At the ML-r2SCAN level, AgCd2GaO4 [I-42m] shows a mean electron effective mass of 0.168 electron masses.